Surrogate-model predictions

| crystal | functional | remark | interfacial work of separation [J m⁻²] |
|---|---|---|---|
| I41md TaAs(103) on I4/mcm Mo5Si3(100) | ML-estimated r²SCAN+rVV10 | - | 3.17 |
| TiSi(001)/NdGa2(0001) interface | ML-estimated r²SCAN+rVV10 | - | 2.58 |
| Pm-3n W(100) on Cmcm Nb2B3(010) | ML-estimated r²SCAN+rVV10 | - | 5.06 |
| Nb(110)/Co2MnGe(111) interface | ML-estimated r²SCAN+rVV10 | - | 4.8 |
| I4/mmm MoSi2(001) on F-43m InSb(110) | ML-estimated r²SCAN+rVV10 | this method failed a lab check: work of separation | 1.2 |
| Cmcm CrB(010) on F-43m SiGe(110) | ML-estimated r²SCAN+rVV10 | this method failed a lab check: work of separation | 4.04 |
| LuMg(110)/CoSi2(111) interface | ML-estimated r²SCAN+rVV10 | - | 3.18 |
| CaCN2(01-12)/Ca2ZnN2(001) interface | ML-estimated r²SCAN+rVV10 | - | 0.87 |
| Fe2B(211)/Pt(111) interface | ML-estimated r²SCAN+rVV10 | - | 4.73 |
| AuSn4(010)/HfW2(111) interface | ML-estimated r²SCAN+rVV10 | - | 3.67 |
| Fm-3m TaC(100) on P-6m2 MoP(10-11) | ML-estimated r²SCAN+rVV10 | - | 3.05 |
| PaN(111)/InGaO3(0001) interface | ML-estimated r²SCAN+rVV10 | this method failed a lab check: work of separation | 4.54 |
| SrGa4(112)/Ni3Sn4(001) interface | ML-estimated r²SCAN+rVV10 | - | 1.49 |
| Ru2Si(001)/tetragonal ZrO2(001) interface | ML-estimated r²SCAN+rVV10 | this method failed a lab check: work of separation | 1.45 |
| I41/amd YSi2(001) on Pm-3m ScRh3(100) | ML-estimated r²SCAN+rVV10 | - | 6.14 |
| Co2Al9(001)/BiOI(001) interface | ML-estimated r²SCAN+rVV10 | this method failed a lab check: work of separation | 0.41 |
| BaMoO3(111)/Ti(0001) interface | ML-estimated r²SCAN+rVV10 | - | 2.98 |
| Sr(0001)/Bi2O2Te(101) interface | ML-estimated r²SCAN+rVV10 | this method failed a lab check: work of separation | 1.82 |
| LaNi2(111)/ErMg(100) interface | ML-estimated r²SCAN+rVV10 | - | 2.37 |
| HfIr3(100)/Ca(100) interface | ML-estimated r²SCAN+rVV10 | - | 3.34 |
| SnO(001)/Ba2CaWO6(001) interface | ML-estimated r²SCAN+rVV10 | - | 0.38 |
| Cu(110)/BeSe(111)A interface | ML-estimated r²SCAN+rVV10 | this method failed a lab check: work of separation | 1.36 |
| Nb3Si(100)/PtCoO2(0001) interface | ML-estimated r²SCAN+rVV10 | - | 6.05 |
| R-3m KLaO2(10-14) on F-43m BAs(110) | ML-estimated r²SCAN+rVV10 | - | 0.55 |